Machine-learning estimates for known or invented materials (not simulated directly).

Compound	Method	Remark	Estimated Eg (Tauc) [eV]
amorphous Zr75C10Lu9Ge6 oxide	ML-r2SCAN with HSE06's shift	a learned potential made the glass; this method failed a lab check	5.07
a-P17.3Al11.7Si8.6O31.2N31.2	ML-r2SCAN with HSE06's shift	a learned potential made the glass; this method failed a lab check	5.20
a-Hf18.1Y10.7Ti4.3Al2.5O64.5	ML-r2SCAN with HSE06's shift	a learned potential made the glass; this method failed a lab check	4.46
amorphous tantalum-silver-tellurium-selenium (41 at.% Ta, 10 at.% Ag, 22 at.% Te and 27 at.% Se)	ML-r2SCAN with HSE06's shift	a learned potential made the glass; this method failed a lab check	1.75
a-Ti17.8Ta8.9Te5.1O68.2	ML-r2SCAN with HSE06's shift	a learned potential made the glass; this method failed a lab check	3.95
amorphous Al53S28B19 oxide	ML-r2SCAN with HSE06's shift	a learned potential made the glass; this method failed a lab check	6.83
amorphous Si₀.₅₉Zr₀.₄₁Ox	ML-r2SCAN with HSE06's shift	a learned potential made the glass; this method failed a lab check	5.71
amorphous Nb46Ta25Te19W10 oxide	ML-r2SCAN with HSE06's shift	a learned potential made the glass; this method failed a lab check	3.97
a-B31.2Ti7.3O61.5	ML-r2SCAN with HSE06's shift	a learned potential made the glass; this method failed a lab check	4.84
a-Al22.2Hf14.8O63	ML-r2SCAN with HSE06's shift	a learned potential made the glass; this method failed a lab check	5.81
amorphous Al73Mg14Si13 oxide	ML-r2SCAN with HSE06's shift	a learned potential made the glass; this method failed a lab check	5.52
a-Si21.7Na9.5Al8.3O60.6	ML-r2SCAN with HSE06's shift	a learned potential made the glass; this method failed a lab check	6.25
a-Nb20Ta3.9Te3.3Zn3O69.7	ML-r2SCAN with HSE06's shift	a learned potential made the glass; this method failed a lab check	4.08
amorphous Co50Bi39Hf11 oxide	ML-r2SCAN with HSE06's shift	a learned potential made the glass; this method failed a lab check	3.48
amorphous Al83Mo17 oxynitride with 58% N	ML-r2SCAN with HSE06's shift	a learned potential made the glass; this method failed a lab check	3.33
amorphous indium-tellurium-sulfur (66 at.% In, 28 at.% Te and 6 at.% S)	ML-r2SCAN with HSE06's shift	a learned potential made the glass; this method failed a lab check	0.37
a-Hf17.6Y13.2Al9.2O42.6N17.4	ML-r2SCAN with HSE06's shift	a learned potential made the glass; this method failed a lab check	3.84
amorphous Zr₀.₇Sr₀.₁₆La₀.₁₄O₁.₇₇	ML-r2SCAN with HSE06's shift	a learned potential made the glass; this method failed a lab check	5.24
amorphous Zr₀.₅₆La₀.₁₇Ti₀.₁₄Si₀.₁₃O₁.₉₁	ML-r2SCAN with HSE06's shift	a learned potential made the glass; this method failed a lab check	4.60
a-La29.2Al11.4O56.4N3	ML-r2SCAN with HSE06's shift	a learned potential made the glass; this method failed a lab check	4.21
a-Al22.6Zn17.3Ca4.4O55.7	ML-r2SCAN with HSE06's shift	a learned potential made the glass; this method failed a lab check	3.80
a-Si16.1B15.7Ba3.4Al2.2O62.5	ML-r2SCAN with HSE06's shift	a learned potential made the glass; this method failed a lab check	7.10
a-Hf15.4Si13.4Al5.5O65.8	ML-r2SCAN with HSE06's shift	a learned potential made the glass; this method failed a lab check	5.94
a-Si20.6B8.1P5.1O66.2	ML-r2SCAN with HSE06's shift	a learned potential made the glass; this method failed a lab check	7.97